{"compound": "BaThSb2", "space_group": "No. 166", "method": "ML-DFT-r2SCAN", "electronic part of the relative permittivity (εel)": 14.1}